EuRbS2 [No. 194] / ML-r2SCAN+rVV10 / wavelength of the dip in R(λ) 581 nm